Estimates for ideal, clean interfaces

We ran ML-predicted r2SCAN+rVV10 on the tetragonal Gd₂BiO₂(001)/cubic PtAl(100) interface and found that its separation work is 2.49 J/m². When the cubic InP(100)/rhombohedral NaInSe₂(101̄4) interface is calculated with ML-predicted r2SCAN+rVV10, the separation work is 0.77 J/m². When the tetragonal SrGa₄(101)/hexagonal Mo₂GaC(0001) interface is calculated with ML-predicted r2SCAN+rVV10, the separation work is 3.67 J/m². We ran ML-predicted r2SCAN+rVV10 on I4/m Nb21S8(100) on I4/mmm ZrH2(101) and found that its separation work is 2.42 J/m². We ran ML-predicted r2SCAN+rVV10 on the tetragonal Sr₂Nb₅O₉(001)/cubic ScAl₃(111) interface and found that its separation work is 1.37 J/m². We ran ML-predicted r2SCAN+rVV10 on the cubic InAs(100)/cubic NiO(100) interface and found that its separation work is 1.04 J/m². When the cubic Co₂MnSn(111)/cubic LuRh₂(100) interface is calculated with ML-predicted r2SCAN+rVV10, the separation work is 4.15 J/m². We ran ML-predicted r2SCAN+rVV10 on the tetragonal Sn(100)/cubic CoAl₂O₄(111) interface (remark: this method failed a lab check: work of separation) and found that its separation work is 1.01 J/m². When Pd(111) on B-terminated rhenium diboride-structured ReB₂(0001) is calculated with ML-predicted r2SCAN+rVV10 (remark: this method has passed no lab check, and failed one on pairs that react), the ideal work of separation (W_sep) is 3.48 J/m². We ran ML-predicted r2SCAN+rVV10 on R-3m Bi(0001) on Fm-3m Ir(110) and found that its separation work is 2.66 J/m². We ran ML-predicted r2SCAN+rVV10 on the cubic VRh₃(100)/cubic KI(100) interface (remark: this method failed a lab check: work of separation) and found that its separation work is 0.74 J/m². We ran ML-predicted r2SCAN+rVV10 on the orthorhombic WP₂(010)/tetragonal CuAl₂(101) interface and found that its separation work is 1.76 J/m². We ran ML-predicted r2SCAN+rVV10 on the cubic LaP(100)/orthorhombic SiSe₂(010) interface and found that its separation work is 0.42 J/m². We ran ML-predicted r2SCAN+rVV10 on the cubic Ag(110)/rhombohedral Bi₂GeTe₄(0001) interface (remark: this method failed a lab check: work of separation) and found that its separation work is 0.85 J/m². We ran ML-predicted r2SCAN+rVV10 on the rhombohedral InF₃(0001)/tetragonal CuPN₂(100) interface and found that its separation work is 1.05 J/m². We ran ML-predicted r2SCAN+rVV10 on the cubic Mo(100)/HfO₂(110) (Pca2₁) interface (remark: this method failed a lab check: work of separation) and found that its separation work is 2.28 J/m². When Fd-3m LuRh2(110) on I-42d CuBSe2(101) is calculated with ML-predicted r2SCAN+rVV10 (remark: this method failed a lab check: work of separation), the separation work is 2.37 J/m². We ran ML-predicted r2SCAN+rVV10 on the trigonal Sb₂Te(0001)/cubic LuMg(100) interface and found that its separation work is 2.77 J/m². We ran ML-predicted r2SCAN+rVV10 on Im-3m Fe(110) on P42/mnm MnF2(101) (remark: this method failed a lab check: work of separation) and found that its separation work is 1.16 J/m². When the tetragonal FePd(101)/tetragonal InBi(102) interface is calculated with ML-predicted r2SCAN+rVV10, the separation work is 1.76 J/m². When the orthorhombic IrSi(101)/tetragonal NbRu(110) interface is calculated with ML-predicted r2SCAN+rVV10, the separation work is 4.94 J/m². We ran ML-predicted r2SCAN+rVV10 on the hexagonal Hf(0001)/orthorhombic IrGe(001) interface and found that its separation work is 4.43 J/m². When the hexagonal TaB₂(101̄1)/orthorhombic HfSi(110) interface is calculated with ML-predicted r2SCAN+rVV10, the separation work is 2.75 J/m². We ran ML-predicted r2SCAN+rVV10 on P6/mmm ThIr5(0001) on Pm-3m RbCaF3(100) (remark: this method failed a lab check: work of separation) and found that its separation work is 0.91 J/m².